Machine-learning estimates, not calculations

With ML-estimated r²SCAN+rVV10, we obtain for Al(001) on TaC(110) (rock salt structure) (remark: this method has passed no lab check, and failed one on pairs that react) a work of interfacial separation per unit area of 3.51 J/m².
Calculations on Be(0001) (P6_3/mmc)/VB(010) (Cmcm) with ML-estimated r²SCAN+rVV10 yield an interface separation energy of 4.97 J/m².
With ML-estimated r²SCAN+rVV10, we obtain for MoO2(10-1) (P2_1/c)/YIr2(110) (Fd-3m) an interface separation energy of 2.59 J/m².
Calculations on R-3m PtTe(0001) on R-3m Bi2Te3(0001) with ML-estimated r²SCAN+rVV10 (remark: this method failed a lab check: work of separation) yield an interface separation energy of 0.33 J/m².
With ML-estimated r²SCAN+rVV10, we obtain for Sc3InN(110) (Pm-3m)/NdSb(100) (Fm-3m) an interface separation energy of 1.34 J/m².
With ML-estimated r²SCAN+rVV10, we obtain for Sc3InN(111) (Pm-3m)/MoTe2(001) (P2_1/m) an interface separation energy of 1.37 J/m².
Calculations on ZnGa2O4(100) (Fd-3m)/NiO(100) (Fm-3m) with ML-estimated r²SCAN+rVV10 yield an interface separation energy of 1.39 J/m².
With ML-estimated r²SCAN+rVV10, we obtain for Ag(110) (Fm-3m)/TmTl(100) (Pm-3m) an interface separation energy of 2.42 J/m².
Calculations on NiS(10-11) (R3m)/Pd(100) (Fm-3m) with ML-estimated r²SCAN+rVV10 yield an interface separation energy of 2.62 J/m².
Calculations on PdAs2(110) (Pa-3)/CuI(110) (F-43m) with ML-estimated r²SCAN+rVV10 (remark: this method failed a lab check: work of separation) yield an interface separation energy of 0.93 J/m².
Calculations on In(101) (I4/mmm)/K2SO4(100) (Pnma) with ML-estimated r²SCAN+rVV10 (remark: this method failed a lab check: work of separation) yield an interface separation energy of 0.23 J/m².
Calculations on Co(110) (Fm-3m)/Ag3PS4(100) (Pmn2_1) with ML-estimated r²SCAN+rVV10 (remark: this method failed a lab check: work of separation) yield an interface separation energy of 1.89 J/m².
With ML-estimated r²SCAN+rVV10, we obtain for P6/mmm VB2(10-12) on Fd-3m C(111) (remark: this method failed a lab check: work of separation) an interface separation energy of 5.35 J/m².
Calculations on Pm-3m TmTl(100) on I-42d CuInS2(101) with ML-estimated r²SCAN+rVV10 (remark: this method failed a lab check: work of separation) yield an interface separation energy of 2.82 J/m².
With ML-estimated r²SCAN+rVV10, we obtain for V6C5(0001) (P3_112)/MgBr2(0001) (P-3m1) (remark: this method failed a lab check: work of separation) an interface separation energy of 0.2 J/m².
With ML-estimated r²SCAN+rVV10, we obtain for Hf5Ge3(10-11) (P6_3/mcm)/Ta2Si(101) (I4/mcm) an interface separation energy of 4.2 J/m².